Surrogate-model predictions for possibly hypothetical materials (not calculations)

KTaO3/Sr0.5Pb0.5Sn0.25Ti0.75O3 on BaSnO3(001) by an ML model of a dielectric-dependent hybrid with spin–orbit coupling (remark: this method failed a lab check) => hole barrier from the first layer into the second -0.5 eV
Ta$_{2}$ZrSe$_{6}$ (space group C2/m, #12) by ML-HSE06 hybrid DFT => estimated band gap 0.0 eV
AgTlSi2O6 (space group I-42d) by an ML model of an optimally tuned hybrid with spin-orbit coupling => estimated band gap 3.3 eV
Np$_{3}$NiRb$_{2}$O$_{12}$ (space group C2/m, #12) by ML-r2SCAN+U => mean electron effective mass 10 electron masses
crystalline TaNiN$_{2}$/amorphous Al$_{2}$O$_{3}$ interface, with 4.5 O/nm² at the interface by ML-r2SCAN meta-GGA (remark: a learned potential made the glass) => unrelaxed work of separation 3.3 J/m²
scandium monoantimonide (space group Fm$\bar{3}$m, #225) by ML-r2SCAN+rVV10 => shear modulus 43 GPa
Au(110) (Fm$\bar{3}$m) contact on Ba$_{2}$ZnN$_{2}$(001) (I4/mmm) by ML-r2SCAN+rVV10 with HSE06 band edges (remark: this method failed a lab check) => electron barrier 0.8 eV
(112) Cd$_{2}$Cu surface (space group P4/mmm, #123) by ML-RPBE => adsorption energy of OOH by RPBE 3.7 eV